Values estimated by a neural network (not calculations):

chalcopyrite-type CuPN2, Cu-site vanadium; ML-r2SCAN with HSE06 band edges (remark: further charges may be stable); transition level above valence band (+1/0): 2.61 eV
Mg3ZnO4 (#8), missing O atom; ML-r2SCAN with HSE06 band edges (remark: further charges may be stable); transition level above valence band (+1/0): 2.48 eV
Cu4GeO4 (#54), Cu on the Ge site; ML-DD-RSH-CAM (remark: further charges may be stable); transition level above valence band (+1/0): 0.15 eV
Zr3SiO8 (#3), Zr-site Mn; ML-HSE06 (remark: further charges may be stable); transition level above valence band (+1/0): 0.67 eV
IrBiAs (#14), Bi-site O; ML-r2SCAN with HSE06 band edges (remark: further charges may be stable); transition level above valence band (+1/0): 0.24 eV
PdSeO4 (palladium(II) selenate) (#15), O-site F; ML-HSE06 (remark: further charges may be stable); transition level above valence band (+1/0): 0.38 eV
Ge(SeO3)2 (#205), Ge-site Sb; ML-DD-RSH-CAM (remark: further charges may be stable); transition level above valence band (+1/0): 5.12 eV
Au2O3 (gold sesquioxide) (#43), H in an interstitial position; ML-HSE06 (remark: further charges may be stable); transition level above valence band (+1/0): 1.89 eV
Mg3WN4 (#31), N-site C; ML-HSE06 (remark: further charges may be stable); transition level above valence band (+1/0): 0.81 eV
Sr2Zr3CuO9 (#157), native Zr interstitial; ML-r2SCAN with HSE06 band edges (remark: further charges may be stable); transition level above valence band (+1/0): 2.93 eV
La3AlO6 (#36), La-site Zr; ML-r2SCAN with HSE06 band edges (remark: further charges may be stable); transition level above valence band (+1/0): 5.01 eV
Au8GeS6 (#33), native S interstitial; ML-r2SCAN with HSE06 band edges (remark: further charges may be stable); transition level above valence band (+1/0): 0.54 eV
Sr2MgGe2O7 (P-421m), As on Ge's site; ML-HSE06 (remark: further charges may be stable); transition level above valence band (+1/0): 3.78 eV
Nb2O5 (diniobium pentoxide) (#15), O-site F; ML-DD-RSH-CAM (remark: further charges may be stable); transition level above valence band (+1/0): 4.11 eV
Cu2ScGaO4 (P-3m1), Si on Ga's site; ML-r2SCAN with HSE06 band edges (remark: further charges may be stable); transition level above valence band (+1/0): 2.43 eV
Ba3Sn2 (P43212), In on Sn's site; ML-DD-RSH-CAM (remark: further charges may be stable); transition level above valence band (+1/0): 0.15 eV